Surrogate-model predictions

| Formula | System | Functional | Remark | Result |
|---|---|---|---|---|
| θ-Al2O3 | Ag on Al's site next to interstitial Al | ML-estimated HSE06 | shallow levels aren't counted | ε(0/-1) − E_V 5.63 eV |
| β-Ga2O3 | Mo on the Ga sublattice next to the Al_Ga substitutional defect | surrogate HSE06 | shallow levels aren't counted | transition level above valence band (+3/+2) 1.32 eV |